Output of a DFT surrogate for possibly hypothetical materials:

When V6ZnSnSe12 (space group P-1) is calculated with ML-r2SCAN, the resistivity–mean free path product (ρλ) is 171 ×10⁻¹⁶ Ω m². When Ti9Al28Si2C18 (space group R-3m) is calculated with ML-r2SCAN, the resistivity–mean free path product (ρλ) is 36 ×10⁻¹⁶ Ω m². We ran ML-r2SCAN on Y2Mg2CrIn2Ru (space group Cmm2) and found that its resistivity–mean free path product (ρλ) is 29 ×10⁻¹⁶ Ω m². We ran ML-r2SCAN on Co3CuGa4 (space group Im-3m) and found that its resistivity–mean free path product (ρλ) is 14 ×10⁻¹⁶ Ω m². When SrRh2As2 (space group P21/c) is calculated with ML-r2SCAN, the resistivity–mean free path product (ρλ) is 37 ×10⁻¹⁶ Ω m². We ran ML-r2SCAN on Zr2Ti3In2 (space group Pm) and found that its resistivity–mean free path product (ρλ) is 37 ×10⁻¹⁶ Ω m². We ran ML-r2SCAN on Sc2PdAl6 (space group P-3m1) and found that its resistivity–mean free path product (ρλ) is 16 ×10⁻¹⁶ Ω m². When La4MoAg2 (space group C2/m) is calculated with ML-r2SCAN, the resistivity–mean free path product (ρλ) is 23 ×10⁻¹⁶ Ω m². When ScRhPdPt (space group Pmmm) is calculated with ML-r2SCAN, the resistivity–mean free path product (ρλ) is 8 ×10⁻¹⁶ Ω m². When Ti6Ni5Cu (space group P-1) is calculated with ML-r2SCAN, the resistivity–mean free path product (ρλ) is 18 ×10⁻¹⁶ Ω m². When CsSb2IrO8 (space group P-3m1) is calculated with ML-r2SCAN, the resistivity–mean free path product (ρλ) is 126 ×10⁻¹⁶ Ω m². When Sc3IrIn3Si2 (space group P-62m) is calculated with ML-r2SCAN, the resistivity–mean free path product (ρλ) is 30 ×10⁻¹⁶ Ω m². We ran ML-r2SCAN on Ba4CaMg (space group P4/mmm) and found that its resistivity–mean free path product (ρλ) is 44 ×10⁻¹⁶ Ω m². When Y3Mg3CuAuIr (space group P-6) is calculated with ML-r2SCAN, the resistivity–mean free path product (ρλ) is 16 ×10⁻¹⁶ Ω m². We ran ML-r2SCAN on BaZnGa7Ni6 (space group I-42m) and found that its resistivity–mean free path product (ρλ) is 19 ×10⁻¹⁶ Ω m². We ran ML-r2SCAN on MgPd5F (space group P4/mmm) and found that its resistivity–mean free path product (ρλ) is 13 ×10⁻¹⁶ Ω m². When Zr6NiAu2 (space group P-62m) is calculated with ML-r2SCAN, the resistivity–mean free path product (ρλ) is 15 ×10⁻¹⁶ Ω m². We ran ML-r2SCAN on Y8ZrN6 (space group R-3) and found that its resistivity–mean free path product (ρλ) is 28 ×10⁻¹⁶ Ω m². We ran ML-r2SCAN on MgRh6B5 (space group C2/m) and found that its resistivity–mean free path product (ρλ) is 23 ×10⁻¹⁶ Ω m². When Na3B4C32 (space group P2/m) is calculated with ML-r2SCAN, the resistivity–mean free path product (ρλ) is 35 ×10⁻¹⁶ Ω m². We ran ML-r2SCAN on Ga5Ti (space group I4/mcm) and found that its resistivity–mean free path product (ρλ) is 16 ×10⁻¹⁶ Ω m². When W6P13 (space group R-3) is calculated with ML-r2SCAN, the resistivity–mean free path product (ρλ) is 39 ×10⁻¹⁶ Ω m². We ran ML-r2SCAN on MgGa8NiAg (space group Imm2) and found that its resistivity–mean free path product (ρλ) is 13 ×10⁻¹⁶ Ω m². We ran ML-r2SCAN on Gd8IrCu2 (space group C2/m) and found that its resistivity–mean free path product (ρλ) is 33 ×10⁻¹⁶ Ω m². We ran ML-r2SCAN on Al3Zn2Ni3 (space group Pm-3m) and found that its resistivity–mean free path product (ρλ) is 11 ×10⁻¹⁶ Ω m². When Au2Pt3Zn2 (space group Cmmm) is calculated with ML-r2SCAN, the resistivity–mean free path product (ρλ) is 11 ×10⁻¹⁶ Ω m². When Ga3CuHg4Au4 (space group R3c) is calculated with ML-r2SCAN, the resistivity–mean free path product (ρλ) is 13 ×10⁻¹⁶ Ω m². We ran ML-r2SCAN on AuRhPtZn (space group I-4m2) and found that its resistivity–mean free path product (ρλ) is 9 ×10⁻¹⁶ Ω m². When Y2PtGeH (space group Amm2) is calculated with ML-r2SCAN, the resistivity–mean free path product (ρλ) is 21 ×10⁻¹⁶ Ω m². We ran ML-r2SCAN on Tc5IrPt4 (space group P4/mmm) and found that its resistivity–mean free path product (ρλ) is 8 ×10⁻¹⁶ Ω m². We ran ML-r2SCAN on RhPt2Mg (space group Cmmm) and found that its resistivity–mean free path product (ρλ) is 7 ×10⁻¹⁶ Ω m². When Sc9CrSi14Rh16 (space group P42/mmc) is calculated with ML-r2SCAN, the resistivity–mean free path product (ρλ) is 31 ×10⁻¹⁶ Ω m².